{"compound": "tetragonal Sn(101) on top of trigonal Te(10-10)", "method": "ML-r²SCAN+rVV10 with HSE06 band edges", "remark": "this method failed a lab check", "n-type SBH [eV]": 0.28}